Ti3C2Cl2/1L-WSSe (Se side down) by ML-r²SCAN+rVV10 => work of adhesion W_adh for rigid separation 0.29 J/m^2
monoclinic Au9AgMg6Ba3 [#12] by ML-DFT-r2SCAN => shear modulus G 19.1 GPa
amorphous GeSbTeSe (atomic ratio Ge:Sb:Te:Se = 15:33:32:20) by ML-r²SCAN+rVV10 (remark: a learned potential made the glass) => density ρ 5.53 g cm⁻³
La3Si4 [Cmcm] by ML-DFT-r2SCAN => bulk modulus B_0 72 GPa
Cs2In2SnAs2Se7S2 [P-3] by ML-DFT-HSE06 => optical dielectric constant 5.73
PbGe2Te3 [Cmc21] by ML-r²SCAN+rVV10 => formation energy from the elements -0.11 eV atom⁻¹
amorphous SiO2/HfO2 interface modified by an oxide layer of 50 at.% Bi and 50 at.% Sn on a cation basis by ML-DFT-r2SCAN (remark: a learned potential made the glass; this method failed a lab check; the HfO2 is largely crystalline) => V_t shift -0.371 V
orthorhombic AlRb3Sb2 [#44] by ML-HSEsol => low-frequency dielectric constant 10.0
hexagonal SnIn5Sr5 [#187] by ML-DFT-r2SCAN => shear modulus G 19.7 GPa
Mo3Sc on amorphous ZrO2 by ML-DFT-r2SCAN (remark: a learned potential made the glass; this method failed a lab check) => effective metal work function 3.71 eV
trigonal ordered Ca3As1.5P0.5 [#164] by ML-r²SCAN+rVV10 => bulk modulus B_0 40.2 GPa
Li(110) on Al2O3(0001) (corundum structure) by ML-r²SCAN+rVV10 with HSE06 band edges => Φ_Bn 2.67 eV
Li2MgSiTe4 [I-42m] by ML-DFT-r2SCAN => electronic dielectric permittivity ε_el (r2SCAN meta-GGA) 5.72
PdAgTeO6 [P4/nbm] by ML-DFT-HSE06 => predicted band-gap energy 0.51 eV
monoclinic Mo9O23F8(10-1) surface [#7] by ML-r²SCAN+rVV10 => ionization energy 8.68 eV
monoclinic Cu5B9IrS20(010) surface [#8] by ML-DFT-r2SCAN => surface energy σ 0.44 J/m^2